Neural-network predictions for real and hypothetical materials:

Crystal & Symmetry & Theory & Remark & Result \\
\hline
Sc5Ge3 & P4/mmm & ML-r2SCAN & - & highest plasma frequency ω$_p$ in any direction 2.1 eV \\
tetragonal K$_2$HgGeSe$_4$ & I$\bar{4}$, #82 & ML-r2SCAN+rVV10 shifted to the HSE06 gap & - & n$_o$(589 nm) 2.7 \\
cubic Na$_2$MnMoF$_6$ & Fm$\bar{3}$m, #225 & ML-r2SCAN+U shifted to the HSE06 gap & - & optical absorption edge at 1 μm⁻¹ (direct transitions only) 5.0 eV \\
non-crystalline Si–Al–Y–O–N (16.1 at.% Si, 12.5 at.% Al, 11.7 at.% Y, 41.8 at.% O and 17.9 at.% N) & - & ML-r2SCAN+rVV10 & a learned potential made the glass & bond length averaged over all bonds 1.98 Å \\
Hf2V3Si & P63/mmc & ML-r2SCAN & - & estimated fundamental gap including spin–orbit effects 0.0 eV \\
YFe5Te3 & Cmcm & ML-r2SCAN & - & N(E$_F$) 0.42 per eV per atom \\
tetragonal Ba$_3$Ni$_2$B$_4$TeO$_{14}$ & P4/mnc, #128 & ML-r2SCAN & - & r²SCAN energy gap without spin-orbit interaction 2.6 eV \\
Yb2Mn2GaCu2Au & Amm2 & ML-r2SCAN & - & reflectance at 633 nm 60 % \\